Pm-3m FeCo(110) on F-43m ZnS(110)
functional: ML-r²SCAN+rVV10 with HSE06 band edges
remark: this method failed a lab check
E_c − E_F at the interface: 0.93 eV

CsCl-type TbZn(110) on top of cubic RbI(110), coincidence cell 4
functional: ML-r²SCAN+rVV10 with HSE06 band edges
remark: this method failed a lab check; 4f levels left out
E_c − E_F at the interface: 0.92 eV

hexagonal WC(10-10) on top of orthorhombic Ag3PSe4(010)
functional: ML-r²SCAN+rVV10 with HSE06 band edges
remark: this method failed a lab check
E_c − E_F at the interface: 0.71 eV

P63/mmc Sr(0001) on Fm-3m CaO(100)
functional: ML-r²SCAN+rVV10 with HSE06 band edges
remark: this method failed a lab check
E_c − E_F at the interface: 1.16 eV

I4/mcm CuAl2(101) on F-43m CuI(110)
functional: ML-r²SCAN+rVV10 with HSE06 band edges
remark: this method failed a lab check
E_c − E_F at the interface: 1.68 eV

fcc Cu(110) on top of hexagonal MoS2(0001)
functional: ML-r²SCAN+rVV10 with HSE06 band edges
remark: this method failed a lab check
E_c − E_F at the interface: 0.50 eV

hexagonal ScB2(0001) on top of orthorhombic CaSO4(001)
functional: ML-r²SCAN+rVV10 with HSE06 band edges
remark: this method failed a lab check
E_c − E_F at the interface: 2.46 eV

hexagonal Nb2GaC(0001) on top of trigonal CaCd2Sb2(10-11)
functional: ML-r²SCAN+rVV10 with HSE06 band edges
remark: this method failed a lab check
E_c − E_F at the interface: 0.16 eV

cubic RuAl(111) on top of trigonal MgBr2(0001)
functional: ML-r²SCAN+rVV10 with HSE06 band edges
remark: this method failed a lab check
E_c − E_F at the interface: 1.06 eV

hexagonal Zn(0001) on top of cubic LaN(100)
functional: ML-r²SCAN+rVV10 with HSE06 band edges
remark: this method failed a lab check
E_c − E_F at the interface: -0.43 eV

Fm-3m CoSi2(111) on Cmc21 K2S3(010), fit 2
functional: ML-r²SCAN+rVV10 with HSE06 band edges
remark: this method failed a lab check
E_c − E_F at the interface: 0.98 eV

cubic NiAl(111) on top of hexagonal SrIn2P2(0001)
functional: ML-r²SCAN+rVV10 with HSE06 band edges
remark: this method failed a lab check
E_c − E_F at the interface: 0.86 eV

fcc Cu(111) on top of cubic NaBr(100)
functional: ML-r²SCAN+rVV10 with HSE06 band edges
remark: this method failed a lab check
E_c − E_F at the interface: 2.06 eV

P4/mmm MnPt(110) on Pmc21 AlGaN2(010) [wurtzite (10-10)]
functional: ML-r²SCAN+rVV10 with HSE06 band edges
remark: this method failed a lab check
E_c − E_F at the interface: 2.33 eV

P-62m Pd2Si(11-21) on R-3m NaYS2(10-14)
functional: ML-r²SCAN+rVV10 with HSE06 band edges
remark: this method failed a lab check
E_c − E_F at the interface: 1.04 eV

hexagonal Ti2AlC(0001) on top of sulvanite-type Cu3TaTe4(110)
functional: ML-r²SCAN+rVV10 with HSE06 band edges
remark: this method failed a lab check
E_c − E_F at the interface: 0.53 eV

L12 NbRh3(111) on top of tetragonal Cu2CdSiTe4(110)
functional: ML-r²SCAN+rVV10 with HSE06 band edges
remark: this method failed a lab check
E_c − E_F at the interface: 0.63 eV

fcc Cu(110) on top of monoclinic ZrO2(11-1)
functional: ML-r²SCAN+rVV10 with HSE06 band edges
remark: this method failed a lab check
E_c − E_F at the interface: 1.22 eV

bcc V(110) on top of layered antiperovskite Na4OI2(001)
functional: ML-r²SCAN+rVV10 with HSE06 band edges
remark: this method failed a lab check
E_c − E_F at the interface: 0.70 eV

bcc W(110) on top of paraelectric BaAl2O4(0001)
functional: ML-r²SCAN+rVV10 with HSE06 band edges
remark: this method failed a lab check
E_c − E_F at the interface: 1.52 eV

body-centered tetragonal In(101) on top of monoclinic Y2SiO5(10-1)
functional: ML-r²SCAN+rVV10 with HSE06 band edges
remark: this method failed a lab check
E_c − E_F at the interface: 2.17 eV

cubic YMg(111) on top of cubic FeSi(100)
functional: ML-r²SCAN+rVV10 with HSE06 band edges
remark: this method failed a lab check
E_c − E_F at the interface: 0.78 eV

rhombohedral Ni3S2(10-11) on top of cubic InP(110), coincidence cell 2
functional: ML-r²SCAN+rVV10 with HSE06 band edges
remark: this method failed a lab check
E_c − E_F at the interface: 0.43 eV

P63/mmc Ru(0001) on I41/a BaWO4(101)
functional: ML-r²SCAN+rVV10 with HSE06 band edges
remark: this method failed a lab check
E_c − E_F at the interface: 1.84 eV